Task: estimate the ML-PBEsol+U result for orthorhombic Nb3O4Cl2 (Pmn2_1).
Answer: largest longitudinal e 0.3 C/m²

Q: What does ML-r²SCAN+rVV10 and r²SCAN give for Sr4GeSe5 (I4)?
A: The largest longitudinal e is 0.7 C/m².

Q: What does ML-r2SCAN give for orthorhombic SrSnGeO4 (P2_12_12_1)?
A: The largest longitudinal e is 0.2 C/m².

Q: What does ML-r2SCAN give for orthorhombic Ga3WN5 (Cmc2_1)?
A: The largest longitudinal e is 0.7 C/m².